Values estimated by a neural network for materials that may not exist.

Cs2Y2Zr9Sc2N16 [No. 166] | ML-r²SCAN | G 74 GPa